Properties predicted by machine learning for known or invented materials (not calculations)

When TiRhB in Cmcm is calculated with ML-r2SCAN, quasi-harmonic to first order, the r²SCAN orientation-averaged coefficient of linear thermal expansion at 300 K is 7 ×10⁻⁶ K⁻¹.
We ran ML-r2SCAN, quasi-harmonic to first order on Ti4ZnC2N in R-3m and found that its r²SCAN orientation-averaged coefficient of linear thermal expansion at 300 K is 7 ×10⁻⁶ K⁻¹.
When ScNiRh in F-43m is calculated with ML-r2SCAN, quasi-harmonic to first order, the r²SCAN orientation-averaged coefficient of linear thermal expansion at 300 K is 11 ×10⁻⁶ K⁻¹.
We ran ML-r2SCAN, quasi-harmonic to first order on MnTe2 in Pa-3 and found that its r²SCAN orientation-averaged coefficient of linear thermal expansion at 300 K is 14 ×10⁻⁶ K⁻¹.
We ran ML-r2SCAN on La4Th3Si4B6O29 in C2/c and found that its orientation-averaged linear expansion coefficient α(300 K) is 5 ×10⁻⁶ K⁻¹.
We ran ML-r2SCAN, quasi-harmonic to first order on La2CuSi2Ir3 in Pmc21 and found that its r²SCAN orientation-averaged coefficient of linear thermal expansion at 300 K is 9 ×10⁻⁶ K⁻¹.
When Sr3Ca4MnN5 in Imma is calculated with ML-r2SCAN+rVV10, quasi-harmonic to first order, the r²SCAN orientation-averaged coefficient of linear thermal expansion at 300 K is 11 ×10⁻⁶ K⁻¹.
When CaRuRhZr2 in I-4m2 is calculated with ML-r2SCAN, quasi-harmonic to first order, the r²SCAN orientation-averaged coefficient of linear thermal expansion at 300 K is 8 ×10⁻⁶ K⁻¹.
We ran ML-r2SCAN, quasi-harmonic to first order on Sr6PdPt in R-3 and found that its r²SCAN orientation-averaged coefficient of linear thermal expansion at 300 K is 15 ×10⁻⁶ K⁻¹.
We ran ML-r2SCAN, quasi-harmonic to first order on Ca3Fe3(AsO4)4 in P21/c and found that its r²SCAN orientation-averaged coefficient of linear thermal expansion at 300 K is 10 ×10⁻⁶ K⁻¹.
When Mg5Hf3N8 in R-3m is calculated with ML-r2SCAN, quasi-harmonic to first order, the r²SCAN orientation-averaged coefficient of linear thermal expansion at 300 K is 10 ×10⁻⁶ K⁻¹.
We ran ML-r2SCAN, quasi-harmonic to first order on α-Mg2GeO4 and found that its r²SCAN orientation-averaged coefficient of linear thermal expansion at 300 K is 10 ×10⁻⁶ K⁻¹.
We ran ML-r2SCAN on Mo3Zn in Pm-3n and found that its orientation-averaged linear expansion coefficient α(300 K) is 6 ×10⁻⁶ K⁻¹.
We ran ML-r2SCAN, quasi-harmonic to first order on La2MoN3 in C2/m and found that its r²SCAN orientation-averaged coefficient of linear thermal expansion at 300 K is 8 ×10⁻⁶ K⁻¹.
When Hf2B in P63/mmc is calculated with ML-r2SCAN, quasi-harmonic to first order, the r²SCAN orientation-averaged coefficient of linear thermal expansion at 300 K is 6 ×10⁻⁶ K⁻¹.
We ran ML-r2SCAN, quasi-harmonic to first order on HfTi9ZnSi4Ge4 in P-3 and found that its r²SCAN orientation-averaged coefficient of linear thermal expansion at 300 K is 9 ×10⁻⁶ K⁻¹.
When ScMg12 in I4/mmm is calculated with ML-r2SCAN, quasi-harmonic to first order, the r²SCAN orientation-averaged coefficient of linear thermal expansion at 300 K is 19 ×10⁻⁶ K⁻¹.
When K3Na(SeS)(CO3) in P3 is calculated with ML-r2SCAN, quasi-harmonic to first order, the r²SCAN orientation-averaged coefficient of linear thermal expansion at 300 K is 28 ×10⁻⁶ K⁻¹.
We ran ML-r2SCAN+rVV10, quasi-harmonic to first order on CsLu2CuS4 in Cmcm and found that its r²SCAN orientation-averaged coefficient of linear thermal expansion at 300 K is 13 ×10⁻⁶ K⁻¹.
When Re4Ti3 in P21 is calculated with ML-r2SCAN, quasi-harmonic to first order, the r²SCAN orientation-averaged coefficient of linear thermal expansion at 300 K is 6 ×10⁻⁶ K⁻¹.
When Li3ZrGe4 in Cmm2 is calculated with ML-r2SCAN, the orientation-averaged linear expansion coefficient α(300 K) is 19 ×10⁻⁶ K⁻¹.
We ran ML-r2SCAN, quasi-harmonic to first order on Pt4CuGa2 in Ibam and found that its r²SCAN orientation-averaged coefficient of linear thermal expansion at 300 K is 11 ×10⁻⁶ K⁻¹.
We ran ML-r2SCAN, quasi-harmonic to first order on CoCd3C4 in C2/m and found that its r²SCAN orientation-averaged coefficient of linear thermal expansion at 300 K is 13 ×10⁻⁶ K⁻¹.
When Y2ScP3 in I4/mmm is calculated with ML-r2SCAN, quasi-harmonic to first order, the r²SCAN orientation-averaged coefficient of linear thermal expansion at 300 K is 10 ×10⁻⁶ K⁻¹.